{"compound": "orthorhombic Au6 Ge2 S27 Sm10", "space_group": "Cmm2", "system": "pair of Ge_Au and Au_Ge antisite defects, charge: 0", "method": "ML-r²SCAN", "energy required to interchange two atoms on nearby lattice sites [eV]": 0.8}
{"compound": "hexagonal Ga1 Mg1 Sc1", "space_group": "P-62m", "system": "pair of Ga_Mg and Mg_Ga antisite defects, charge: 0", "method": "ML-r²SCAN", "energy required to interchange two atoms on nearby lattice sites [eV]": 1.1}
{"compound": "hexagonal Eu5 Hf3 S12", "space_group": "P-62m", "system": "pair of Eu_Hf and Hf_Eu antisite defects, charge: 0", "method": "ML-r²SCAN", "energy required to interchange two atoms on nearby lattice sites [eV]": 1.7}
{"compound": "CeFe4P12", "space_group": "Im-3", "system": "interchange of one Fe atom and one Ce atom, charge: 0", "method": "ML-r²SCAN", "energy required to interchange two atoms on nearby lattice sites [eV]": 7.3}
{"compound": "La3ScO6", "space_group": "R-3", "system": "Sc and La on each other's sites, charge: 0", "method": "ML-r²SCAN", "energy required to interchange two atoms on nearby lattice sites [eV]": 1.3}
{"compound": "hexagonal Ge3 Pr2 Zn6", "space_group": "P-62m", "system": "pair of Ge_Zn and Zn_Ge antisite defects, charge: 0", "method": "ML-r²SCAN", "energy required to interchange two atoms on nearby lattice sites [eV]": 1.0}
{"compound": "monoclinic Ba1 Cr1 O6 Te1", "space_group": "C2", "system": "pair of Te_Cr and Cr_Te antisite defects, charge: 0", "method": "ML-r²SCAN+U", "energy required to interchange two atoms on nearby lattice sites [eV]": 1.1}
{"compound": "cubic Ge8 Nb9 W3", "space_group": "Pm-3m", "system": "pair of Ge_Nb and Nb_Ge antisite defects, charge: 0", "method": "ML-r²SCAN", "energy required to interchange two atoms on nearby lattice sites [eV]": 1.9}
{"compound": "cubic Co1 Cu1 Ni2", "space_group": "Fm-3m", "system": "pair of Ni_Cu and Cu_Ni antisite defects, charge: 0", "method": "ML-r²SCAN", "energy required to interchange two atoms on nearby lattice sites [eV]": 0.0}
{"compound": "tetragonal Al1 Cd1 Zr2", "space_group": "P4/mmm", "system": "pair of Cd_Zr and Zr_Cd antisite defects, charge: 0", "method": "ML-r²SCAN", "energy required to interchange two atoms on nearby lattice sites [eV]": 1.0}
{"compound": "hexagonal Pt3 Sb1", "space_group": "P6_3/mmc", "system": "pair of Pt_Sb and Sb_Pt antisite defects, charge: 0", "method": "ML-r²SCAN", "energy required to interchange two atoms on nearby lattice sites [eV]": 1.9}
{"compound": "monoclinic Ca1 O8 Sb2 Sn1", "space_group": "C2/m", "system": "pair of Ca_Sn and Sn_Ca antisite defects, charge: 0", "method": "ML-r²SCAN", "energy required to interchange two atoms on nearby lattice sites [eV]": 2.1}